Surrogate-model predictions

Crystal & Space group & System & Method & Remark & Result \\
\hline
wurtzite aluminum nitride & - & W_Al–Zn_Al & ML-estimated HSE06 & - & binding energy (W_Al (q = 0) + Zn_Al (q = -1) → (W_Al-Zn_Al) (q = -1), energy released on pairing) 0.12 eV \\
ordered Hf₀.₅Zr₀.₅O₂ & Pc, No. 7 & Na_Hf–v_O, alloy in an ordered configuration & ML-estimated HSE06 & - & binding energy (Na_Hf (q = -3) + v_O (q = 0) → (Na_Hf-v_O) (q = -3), energy released on pairing) 0.21 eV \\
alpha-alumina & R3̄c, No. 167 & S_O–v_Al & ML-estimated HSE06 & - & binding energy (neutral defects, energy released on pairing) 5.05 eV \\
monoclinic zirconia & - & C_O–In_Zr & estimated HSE06 & shallow levels aren't counted & charge-state transition level (+2/+1) referenced to the VBM 3.18 eV \\
diamond cubic silicon & - & Sn_Si–Feᵢ & estimated HSE06 & - & binding energy (Sn_Si (q = 0) + Feᵢ (q = 0) → (Sn_Si-Feᵢ) (q = 0), energy released on pairing) -0.01 eV \\
hafnium oxide & Pca2₁, No. 29 & Mg_Hf–Mn_Hf & ML-estimated HSE06 & - & binding energy (neutral defects, energy released on pairing) 0.79 eV \\
4H-silicon carbide & - & S_C–Mnᵢ & estimated HSE06 & - & binding energy (S_C (q = 0) + Mnᵢ (q = 0) → (S_C-Mnᵢ) (q = 0), energy released on pairing) 0.86 eV \\
wurtzite GaN & P63mc & Be on Ga's site next to Hf on Ga's site & surrogate HSE06 & - & binding energy (Fermi level at the conduction band minimum, energy released on pairing) 0.59 eV \\
bixbyite indium oxide & - & Cᵢ–Oᵢ & ML-estimated HSE06 & - & binding energy (neutral defects, energy released on pairing) 2.47 eV \\
2H-MoS2 & P63/mmc & Li on Mo's site next to Na on Mo's site & ML-HSE06 & shallow levels aren't counted & charge-state transition level (-1/-2) referenced to the VBM 0.58 eV \\
2H-tungsten disulfide & P6₃/mmc, No. 194 & Mo_W–Sn_W & ML-estimated HSE06 & - & binding energy (Mo_W (q = 0) + Sn_W (q = -2) → (Mo_W-Sn_W) (q = -2), energy released on pairing) -0.2 eV \\
tetragonal strontium titanate & - & Fe_Ti–Clᵢ & estimated HSE06 & shallow levels aren't counted & charge-state transition level (-1/-2) referenced to the VBM 2.77 eV \\
monoclinic gallium oxide & - & O_Ga–Sc_Ga & ML-estimated HSE06 & - & binding energy (O_Ga (q = 0) + Sc_Ga (q = 0) → (O_Ga-Sc_Ga) (q = 0), energy released on pairing) 0.54 eV \\
zinc-blende boron nitride & F4̄3m, No. 216 & La hopping between interstitial positions, 3+ charge state & ML-estimated r2SCAN & - & migration barrier 2.88 eV \\
hafnon (hafnium silicate) & - & Sn_Si–v_O & ML-predicted HSE06 & shallow levels aren't counted & charge-state transition level (+2/0) referenced to the VBM 2.81 eV \\
C & Fd-3m & Te on C's site next to interstitial H & ML-HSE06 & shallow levels aren't counted & charge-state transition level (0/-1) referenced to the VBM 4.9 eV \\